Crystal  Symmetry  System  Functional  Isochoric heat capacity [MJ/(m³ K)]
EuAl3Fe4O12  Im-3  at 300 K  ML-r2SCAN+U  3.09
tetragonal CsScGeS4  P4/ncc  300 K  ML-r2SCAN+rVV10  1.36
GeFe<sub>5</sub>Cl<sub>12</sub>  #12  300 K  ML-r2SCAN+U+rVV10  1.73
SnCuYSeS<sub>2</sub>  #143  300 K  ML-r²SCAN  1.68
NaSeO<sub>4</sub>  #15  300 K  ML-r²SCAN  2.15
Ca<sub>2</sub>GeTe<sub>3</sub>  #71  300 K  ML-r2SCAN+rVV10  1.32
W<sub>2</sub>ScKO<sub>8</sub>  #126  300 K  ML-r²SCAN  2.17
SnIn<sub>2</sub>ZnP<sub>4</sub>  #121  300 K  ML-r²SCAN  1.55